Machine-learning estimates, not calculations

compound; method; remark; work of separation [J/m²]
I41/a SrZnF4(101) on P-3m1 MgAl2C2(10-11); ML-estimated r2SCAN+rVV10; -; 1.7
Rh(001) on SrMoO4(112) (scheelite structure); ML-estimated r2SCAN+rVV10; this method failed a lab check: a work of adhesion's change between two substrates; 1
Pm-3m NdCd(110) on Im-3 IrSb3(110); ML-estimated r2SCAN+rVV10; this method failed a lab check: work of separation; 2.2
PtCoO₂(01-12) (R-3m) on Tm(0001) (P6₃/mmc); ML-estimated r2SCAN+rVV10; -; 4.7
C2/m TaAs2(10-1) on P4/mbm Nb3B2(110); ML-estimated r2SCAN+rVV10; -; 3.9
ScAl₃(110) (Pm-3m) on Li₂O(111) (Fm-3m); ML-estimated r2SCAN+rVV10; this method failed a lab check: work of separation; 0.9
P4/mmm CuAu(110) on Pm-3m TiIr3(111); ML-estimated r2SCAN+rVV10; -; 3.6
SrRuO₃(010) (Pnma) on Zr₅Al₃C(10-10) (P6₃/mcm); ML-estimated r2SCAN+rVV10; -; 4.4
LiZn(100) (Fd-3m) on PtGeSe(010) (Pca2₁); ML-estimated r2SCAN+rVV10; this method failed a lab check: work of separation; 1.6
GeTe(100) (Fm-3m) on PbZrO₃(001) (Pbam); ML-estimated r2SCAN+rVV10; -; 0.8
P63/mmc Mg(0001) on Pm-3m ErMg(111); ML-estimated r2SCAN+rVV10; -; 1.7
Pt(100) (Fm-3m) on HfTe₂(0001) (P-3m1); ML-estimated r2SCAN+rVV10; -; 1.5
PrPt₂(100) (Fd-3m) on Cu(100) (Fm-3m); ML-estimated r2SCAN+rVV10; -; 3
Al(110) (Fm-3m) on SrSn(010) (Cmcm); ML-estimated r2SCAN+rVV10; -; 0.9
LaSb(100) (Fm-3m) on TmMg(100) (Pm-3m); ML-estimated r2SCAN+rVV10; -; 1.6
Sr(0001) (P6₃/mmc) on NdCuS₂(001) (P2₁/c); ML-estimated r2SCAN+rVV10; this method failed a lab check: work of separation; 1.3